melt-quenched amorphous (SiO₂)₀.₉₀₇(Y₂O₃)₀.₀₉₃ by ML-DFT-r2SCAN (remark: a learned potential made the glass) => estimated E_g including tail states 4.86 eV
Sr₃Ra₉Sb₈ (space group Pm) by ML-r2SCAN and r2SCAN+rVV10 => high-frequency dielectric constant 8.4